A fitted model's guesses

Ga(010) on ZrSiO4(101) (zircon structure) by ML-r2SCAN+rVV10 (remark: this method failed a lab check) -> work of separation W_sep 1.09 J/m²
interface between sodium(110) and rhodium silicide (001) (FeSi structure) by ML-r2SCAN+rVV10 (remark: this method failed a lab check) -> work of separation W_sep 1.45 J/m²
interface between cadmium(0001) and strontium orthotitanate (001) (K2NiF4 structure) by ML-r2SCAN+rVV10 (remark: this method failed a lab check) -> work of separation W_sep 0.66 J/m²
interface between osmium(0001) and B-ended scandium diboride (11−21) (aluminium diboride structure) by ML-r2SCAN+rVV10 (remark: this method failed a lab check) -> work of separation W_sep 5.00 J/m²
interface between palladium(001) and titanium disilicide (010) (C54 structure) by ML-r2SCAN+rVV10 (remark: this method failed a lab check) -> work of separation W_sep 4.50 J/m²
interface between CuPd(110) and pentamolybdenum trisilicide (101) (W5Si3 structure) by ML-r2SCAN+rVV10 (remark: this method failed a lab check) -> work of separation W_sep 3.85 J/m²
Fe(110) on N-ended Ti3AlN(001) (antiperovskite structure) by ML-r2SCAN+rVV10 (remark: this method failed a lab check) -> work of separation W_sep 3.49 J/m²
Pd(001) on Ta2Si(101) (CuAl2 structure) by ML-r2SCAN+rVV10 (remark: this method failed a lab check) -> work of separation W_sep 5.02 J/m²
interface between Cu3Au(111) and molybdenum dioxide (010) (tugarinovite structure) by ML-r2SCAN+rVV10 (remark: this method failed a lab check) -> work of separation W_sep 0.93 J/m²
interface between ruthenium(0001) and Al-ended Ti2AlN(0001) (211 MAX structure) by ML-r2SCAN+rVV10 (remark: this method failed a lab check) -> work of separation W_sep 4.78 J/m²
interface between copper(111) and Al-ended Nb2AlC(0001) (211 MAX structure) by ML-r2SCAN+rVV10 (remark: this method failed a lab check) -> work of separation W_sep 3.54 J/m²
interface between calcium(001) and divanadium carbide (111) (ζ-Fe2N structure) by ML-r2SCAN+rVV10 (remark: this method failed a lab check) -> work of separation W_sep 1.95 J/m²
interface between nickel monoaluminide (110) and sodium chloride (001) (rock salt structure) by ML-r2SCAN+rVV10 (remark: this method failed a lab check) -> work of separation W_sep 0.25 J/m²
interface between tantalum(110) and Si-ended titanium silicon carbide (0001) (312 MAX structure) by ML-r2SCAN+rVV10 (remark: this method failed a lab check) -> work of separation W_sep 5.00 J/m²
interface between iridium(111) and nickel disilicide (111) (fluorite structure) by ML-r2SCAN+rVV10 (remark: this method failed a lab check) -> work of separation W_sep 3.98 J/m²
interface between iridium(001) and disilicon dinitride oxide (110) (sinoite structure) by ML-r2SCAN+rVV10 (remark: this method failed a lab check) -> work of separation W_sep 2.47 J/m²
interface between osmium(0001) and Al-ended Ti2AlC(0001) (211 MAX structure) by ML-r2SCAN+rVV10 (remark: this method failed a lab check) -> work of separation W_sep 4.66 J/m²
Mo(110) on PbWO4(001) (scheelite structure) by ML-r2SCAN+rVV10 (remark: this method failed a lab check) -> work of separation W_sep 1.49 J/m²
interface between nickel(111) and lithium chloride (110) (rock salt structure) by ML-r2SCAN+rVV10 (remark: this method failed a lab check) -> work of separation W_sep 0.68 J/m²
Ir(001) on Hf-ended HfB2(0001) (aluminium diboride structure) by ML-r2SCAN+rVV10 (remark: this method failed a lab check) -> work of separation W_sep 6.57 J/m²
TiN(001) on YVO4(110) (zircon structure) by ML-r2SCAN+rVV10 (remark: this method failed a lab check) -> work of separation W_sep 1.03 J/m²
Ni(001) on Li3PO4(010) (lithiophosphate structure) by ML-r2SCAN+rVV10 (remark: this method failed a lab check) -> work of separation W_sep 0.80 J/m²
interface between gallium(010) and indium oxide (01−12) (corundum structure) by ML-r2SCAN+rVV10 (remark: this method failed a lab check) -> work of separation W_sep 1.65 J/m²
interface between magnesium(0001) and platinum silicide (210) (MnP structure) by ML-r2SCAN+rVV10 (remark: this method failed a lab check) -> work of separation W_sep 2.06 J/m²
interface between rhodium(001) and gallium phosphate (01−12) (berlinite structure) by ML-r2SCAN+rVV10 (remark: this method failed a lab check) -> work of separation W_sep 1.20 J/m²
interface between copper(001) and Ti-ended Ti2AlC(0001) (211 MAX structure) by ML-r2SCAN+rVV10 (remark: this method failed a lab check) -> work of separation W_sep 4.32 J/m²
interface between rhenium(0001) and zinc fluoride (100) (rutile structure) by ML-r2SCAN+rVV10 (remark: this method failed a lab check) -> work of separation W_sep 0.98 J/m²
Cu3Au(111) on CaF2(110) (fluorite structure) by ML-r2SCAN+rVV10 (remark: this method failed a lab check) -> work of separation W_sep 0.49 J/m²
interface between AgMg(110) and cobalt disilicide (111) (fluorite structure) by ML-r2SCAN+rVV10 (remark: this method failed a lab check) -> work of separation W_sep 2.43 J/m²
Ca(111) on Ta-ended TaN(0001) (ε-TaN structure) by ML-r2SCAN+rVV10 (remark: this method failed a lab check) -> work of separation W_sep 2.73 J/m²
interface between antimony(0001) and dititanium nitride (111) (anti-rutile structure) by ML-r2SCAN+rVV10 (remark: this method failed a lab check) -> work of separation W_sep 1.31 J/m²
interface between nickel monoaluminide (110) and titanium dioxide (001) (anatase structure) by ML-r2SCAN+rVV10 (remark: this method failed a lab check) -> work of separation W_sep 1.16 J/m²